# Approximate values from a learned model for materials that may not exist (not calculations)

compound; symmetry; method; imaginary part of the interband dielectric function at 3 eV
orthorhombic Ag2RhSn2; Cmmm; ML-DFT (r2SCAN); 12.1
tetragonal PtSrSiN; P4/nmm; ML-DFT (r2SCAN); 6.22
orthorhombic Ga16Co47Nb; Fmm2; ML-DFT (r2SCAN); 14.0
PdLaAuIn; F-43m; ML-DFT (r2SCAN); 7.8
tetragonal GaZn2Sc; P4/mmm; ML-DFT (r2SCAN); 12.9
Zr6NbRh2; C2/m; ML-DFT (r2SCAN); 15.7
Ag2Zn8Ga; C2/m; ML-DFT (r2SCAN); 8.6
orthorhombic ordered Hf0.5Zr1.5Al; Pmc2_1; ML-DFT (r2SCAN); 15.5
tetragonal Al5RuHf; P4/mmm; ML-DFT (r2SCAN); 12.2
Zr2Rh5Pt; R3m; ML-DFT (r2SCAN); 24.5
orthorhombic GaAg2Zr; Pmmn; ML-DFT (r2SCAN); 13.2
tetragonal InAu2Lu2; P4/mbm; ML-DFT (r2SCAN); 11.3
cubic Sc4MgNd; F-43m; ML-DFT (r2SCAN); 8.8
tetragonal Pd11Ga6Al17Mg6Ba3; I-4m2; ML-DFT (r2SCAN); 12.8
monoclinic Ge6SnBi2; C2/m; ML-r2SCAN+rVV10; 22.1
Hf2ZnMo2; Cmmm; ML-DFT (r2SCAN); 20.2
In7V8WO28; C2; ML-DFT (r2SCAN); 1.23
tetragonal Co2HfMg; P4/mmm; ML-DFT (r2SCAN); 14.1
monoclinic Bi4Ga; P2_1/c; ML-DFT (r2SCAN); 13.8
cubic PtAl6Sb; Pm-3; ML-DFT (r2SCAN); 21.6
La3Cu8Al; R3m; ML-DFT (r2SCAN); 12.3
orthorhombic WRu6Si5; Immm; ML-DFT (r2SCAN); 20.6
tetragonal Sn8Ag4Ba; I4/mmm; ML-DFT (r2SCAN); 11.4
Hf2Ru5Zn4; Pbam; ML-DFT (r2SCAN); 18.4